# Machine-learning estimates for possibly hypothetical materials

According to ML-r2SCAN+rVV10, monoclinic Pt1 S2 Se1 Y4 [P2/m, no. 10] has an interband contribution to ε_2 at 1.25 eV of 11.2.
According to ML-r²SCAN, monoclinic ScPd₈Cu₂ intermetallic [C2/m, no. 12] has an interband contribution to ε_2 at 1.25 eV of 39.1.
At the ML-r²SCAN level, Y6Al5Zn7Ni2 [Imm2] shows an interband contribution to ε_2 at 1.25 eV of 28.8.
According to ML-r²SCAN, orthorhombic Al1 B14 Be1 Os6 V2 [Pmn2₁, no. 31] has an interband contribution to ε_2 at 1.25 eV of 24.3.
According to ML-r²SCAN, hexagonal Al9 Cu4 Rh6 Sc14 Ti3 [P-62m, no. 189] has an interband contribution to ε_2 at 1.25 eV of 33.1.
At the ML-r²SCAN level, orthorhombic SrMgGa₃ intermetallic [Cmcm, no. 63] shows an interband contribution to ε_2 at 1.25 eV of 17.6.
According to ML-r²SCAN, orthorhombic La₂Ru₅Cu₅ intermetallic [Pmmm, no. 47] has an interband contribution to ε_2 at 1.25 eV of 46.7.
At the ML-r²SCAN level, orthorhombic Ba₃YCu₈Sn₄ intermetallic [Cmmm, no. 65] shows an interband contribution to ε_2 at 1.25 eV of 19.4.
According to ML-r²SCAN, orthorhombic Er₂Pd₃In intermetallic [Fmmm, no. 69] has an interband contribution to ε_2 at 1.25 eV of 22.6.
At the ML-r²SCAN level, Mg14Ta2Zn8Ni9Au21 [Cmmm] shows an interband contribution to ε_2 at 1.25 eV of 33.5.
At the ML-r²SCAN level, monoclinic MgZn₃Sn intermetallic [P2₁/m, no. 11] shows an interband contribution to ε_2 at 1.25 eV of 56.7.
According to ML-r²SCAN, tetragonal Cu1 Ge2 Sc3 [P4/mmm, no. 123] has an interband contribution to ε_2 at 1.25 eV of 24.3.